Machine-learning estimates, not calculations

cubic Sc2O3 [Ia-3], C on Sc's site next to Sr on Sc's site by ML-estimated hybrid DFT (HSE06) (remark: shallow levels aren't counted) → donor level (+/0) below Ec 4.64 eV
bixbyite indium oxide, Al on the In site neighboring a vanadium interstitial by surrogate hybrid DFT (HSE06) (remark: shallow levels aren't counted) → triple donor level (3+/2+) below Ec 0.54 eV